Surrogate-model predictions

A single Ni interstitial with one Y atom in place of a host Zr atom as its nearest neighbour in monoclinic ZrO2 was studied in ML-estimated HSE06, where its energy gain upon Y_Zr(-1) + Ni_i(0) → Y_Zr–Ni_i(-1) equals 0.23 eV.

W on the Hf sublattice in the first coordination shell of Lu substituting for Hf in HfO2 (Pca21) was studied in ML-predicted HSE06, where its complex binding energy with E_F at the conduction band's bottom equals -0.57 eV.

A Mg_Ga substitution paired with an extra, interstitial Cu atom in wurtzite GaN was studied in ML-HSE06, where its binding energy (positive if they attract) (between neutral defects) equals 3.95 eV.

The nearest-neighbour configuration of Zn on the Ga sublattice and one Cu atom in place of a host Ga atom in β-Ga2O3 was studied in surrogate HSE06, where its energy gain upon Cu_Ga(-2) + Zn_Ga(-1) → Cu_Ga–Zn_Ga(-3) equals -0.69 eV.

A complex of the C_Si substitutional defect and Ti occupying one Si site at nearest-neighbour separation in 4H-SiC (P63mc) was studied in estimated HSE06, where its binding energy in the neutral charge state equals 0.07 eV.